Surrogate-model predictions

Within ML-r²SCAN+rVV10, Pt(001) on an YF3(001) (β-YF3 structure) substrate (remark: this method failed a lab check: a work of adhesion's change between two substrates) is found to have a work of separation of 0.7 J/m².
cubic LiZn(111) on a cubic NbN(100) substrate was studied in ML-r²SCAN+rVV10, where its work of separation equals 1.4 J/m².
Within ML-r²SCAN+rVV10, Pm-3m Po(100) on P-3m1 Mg3Sb2(10-11) (remark: this method failed a lab check: work of separation) is found to have a work of separation of 0.5 J/m².
tetragonal CoPt(101) on a tetragonal Ca4Sb2O(001) substrate was studied in ML-r²SCAN+rVV10 (remark: this method failed a lab check: work of separation), where its work of separation equals 1.8 J/m².
CsCl-type YbPd(111) on a tetragonal LaOF(100) substrate was studied in ML-r²SCAN+rVV10 (remark: this method failed a lab check: work of separation), where its work of separation equals 1.6 J/m².
Within ML-r²SCAN+rVV10, cubic LaMg(110) on a monoclinic LaTaO4(100) substrate (remark: this method failed a lab check: work of separation) is found to have a work of separation of 1.6 J/m².
Within ML-r²SCAN+rVV10, Fm-3m Cu(100) on Pnma SrNbO3(101) is found to have a work of separation of 1.7 J/m².
Within ML-r²SCAN+rVV10, zircon-type GdVO4(100) on a rhombohedral Sb2Te2Se(0001) substrate is found to have a work of separation of 0.3 J/m².
monoclinic AlNbO4(001) on an orthorhombic AlInN2(100) [wurtzite (11-20)] substrate was studied in ML-r²SCAN+rVV10, where its work of separation equals 1.1 J/m².
Within ML-r²SCAN+rVV10, hexagonal Cd(10-10) on a tetragonal SrS2(112) substrate (remark: this method failed a lab check: work of separation) is found to have a work of separation of 0.8 J/m².
Within ML-r²SCAN+rVV10, orthorhombic NbB(001) on a cubic CoSi2(111) substrate is found to have a work of separation of 3.4 J/m².
β-NaN3(01-12) on a tetragonal BaO2(001) substrate was studied in ML-r²SCAN+rVV10, where its work of separation equals 0.4 J/m².
Within ML-r²SCAN+rVV10, cubic YSe(100) on a hexagonal Mo2GaC(0001) substrate is found to have a work of separation of 2.2 J/m².
Within ML-r²SCAN+rVV10, P4/mmm TiAl(001) on Fm-3m ScN(100) (remark: this method failed a lab check: work of separation) is found to have a work of separation of 2.6 J/m².
Within ML-r²SCAN+rVV10, body-centered tetragonal In(101) on a CsCl-type TbZn(110) substrate is found to have a work of separation of 1.8 J/m².
Within ML-r²SCAN+rVV10, B2 TiRe(110) on an orthorhombic ZnSb(100) substrate (remark: this method failed a lab check: work of separation) is found to have a work of separation of 2.9 J/m².